Output of a DFT surrogate for possibly hypothetical materials (not simulated directly).

| Formula | Space group | Method | Spin-splitting parameter α of the conduction band [eV Å] |
|---|---|---|---|
| BaAg2GeSe2S2 | C2 | ML-r²SCAN + spin-orbit coupling | 0.0782 |
| monoclinic ZnSbBO5 | C2/c | ML-r²SCAN + spin-orbit coupling | 0.0000 |
| rhombohedral Bi6PuO12 | R-3 | ML-r²SCAN + spin-orbit coupling | 0.0000 |
| monoclinic C4H12P14O2 | P21/c | ML-r²SCAN + spin-orbit coupling | 0.0000 |